# Values estimated by a neural network for possibly hypothetical materials

[ML-r²SCAN+rVV10] a-Se-Te-Ge (29 at.% Te and 10 at.% Ge, balance Se) (remark: a learned potential made the glass): density ρ = 4.7 g/cc
[ML-DFT (r2SCAN)] Cs3SrIr2N8 (space group Cmm2): formation energy from the elements = -0.2 eV/atom